Machine-learning estimates, not calculations

Crystal  Space group  Case  Functional  Remark  Result
4H-silicon carbide  P6_3mc  (Cl_Si–B_Si) defect complex  ML-estimated HSE06  shallow levels aren't counted  (+2/+1) CTL below the CBM 1.86 eV
monoclinic hafnium oxide  -  (Sn_Hf–Lu_Hf) defect complex  estimated HSE06  shallow levels aren't counted  (0/-1) CTL above the VBM 0.58 eV
silicon-I  -  (Co_i–Se_Si) defect complex  ML-HSE06  shallow levels aren't counted  (+1/0) CTL above the VBM 1.02 eV
alpha-Al2O3  R-3c  Cl on O's site next to Sr on Al's site  estimated HSE06  -  E_b ((Cl_O-Sr_Al)^{0} from Cl_O^{+1} + Sr_Al^{-1}, energy released on pairing) 1.07 eV